Estimates for ideal, clean interfaces

| Compound | Functional | Remark | Work of separation W_sep [J m⁻²] |
|---|---|---|---|
| orthorhombic CaCl2(010) on trigonal SrZn2As2(10-11) | ML-predicted r²SCAN+rVV10 | - | 0.39 |
| cubic PdCu3(110) on hcp Lu(10-11) | ML-predicted r²SCAN+rVV10 | - | 4.01 |
| Pnma Co2Si(100) on P42/mnm SnO2(100) | ML-predicted r²SCAN+rVV10 | this method failed a lab check: work of separation | 2 |
| tetragonal TiSb2(110) on cubic Si(110) | ML-predicted r²SCAN+rVV10 | this method failed a lab check: work of separation | 1.98 |
| cubic PbSe(100) on cubic CdS(110) | ML-predicted r²SCAN+rVV10 | - | 0.38 |
| triclinic Te3SeO8(001) on rhombohedral BaTiO3(11-20) | ML-predicted r²SCAN+rVV10 | - | 0.5 |
| perovskite KMgH3(110) on cubic Cu3NbSe4(110) | ML-predicted r²SCAN+rVV10 | - | 0.96 |
| Sc(0001) on CaMoO4(001) (scheelite structure) | ML-predicted r²SCAN+rVV10 | this method failed a lab check: a work of adhesion's change between two substrates | 3.3 |